crystal, space group, case, method, remark, result
AlNiNaF6, "P42nm, No. 102", -, ML-r²SCAN+U, -, shear elastic modulus 40 GPa
MoSc8N10, "C2/m, No. 12", -, ML-DFT-r2SCAN, -, heat of formation -1.8 eV/atom
In6PdSr2, "Cm, No. 8", -, ML-DFT-r2SCAN, -, ωp 4.1 eV
TiS2/single-layer GaTe junction, -, -, ML-r²SCAN+rVV10 with HSE06 band edges, this method failed a lab check, n-SBH 1.8 eV
Sc2HgBa2, R-3m, -, ML-r²SCAN+rVV10, -, estimated bandgap energy 0.0 eV
amorphous SiO2-Al2O3-Y2O3 (molar ratio 56.1:24.5:19.4), -, -, ML-DFT-r2SCAN, a learned potential made the glass, energy of formation (E_form) -3.2 eV/atom
amorphous Mg47Zr34Nb19 oxide, -, -, ML-r²SCAN with HSE06's shift, a learned potential made the glass; this method failed a lab check, estimated Tauc gap 4.6 eV
Au2Ca3Ge3, "Cmcm, No. 63", -, ML-DFT-r2SCAN, without LO-TO splitting, ω_max(Γ) 234 cm⁻¹
Ta2Pt2GeZn, P-4m2, -, ML-DFT-r2SCAN, -, estimated bandgap energy 0.8 eV
ZnYLiAs2, "P3m1, No. 156", As-on-Zn antisite defect, ML-r²SCAN with HSE06 band edges, further charges may be stable, (0/-1) defect level above the top of the valence band 0.6 eV
amorphous Sb40Si34Ge26, -, -, ML-DFT-r2SCAN, a learned potential made the glass, dielectric constant κ (static) 23
GaIr2Sr2, "Immm, No. 71", -, ML-DFT-r2SCAN, -, bulk modulus B 84 GPa
TiGe2O6, C2/c, Al on Ti's site, ML-r²SCAN with HSE06 band edges, further charges may be stable, (0/-1) defect level above the top of the valence band 1.7 eV
Ba(110) on KCl(001) (rock salt structure), -, -, ML-r²SCAN+rVV10 with HSE06 band edges, -, n-SBH 0.8 eV
brookite-type TiO2(001) with a Pt(001) overlayer, -, -, ML-r²SCAN+rVV10 with HSE06 band edges, -, n-SBH 1.1 eV
AlSnZn, "Cmmm, No. 65", -, ML-DFT-r2SCAN, -, heat of formation 0.2 eV/atom
(11-20) CrO2H surface, "R3m, No. 160", from the bulk band edges, ML-DFT-HSE06, -, ionization potential 6.2 eV
(110) HgNa2O2 surface, "I4/mmm, No. 139", from the bulk band edges, ML-r²SCAN+rVV10, -, ionization potential 5.0 eV
AlTlHf2, "P63/mmc, No. 194", -, ML-DFT-r2SCAN, -, heat of formation -0.2 eV/atom
Ca6SbO8, "Fm-3m, No. 225", -, ML-DFT-PBEsol, -, room-temperature resistivity 60 μΩ·cm
SrBe4O5, C2, -, ML-DFT-r2SCAN, -, shear elastic modulus 85 GPa
MgSi2O5, P-1, "(110) surface, from the bulk band edges", ML-DFT-r2SCAN, -, ionization potential 7.7 eV
BiFe2KSe2O11, "P4, No. 75", -, ML-DFT-HSE06, -, ε∞ 4.0
(031) Ni4Ta3Zr2 surface, "Pnma, No. 62", -, ML-DFT-r2SCAN, -, surface energy σ 2.4 J/m2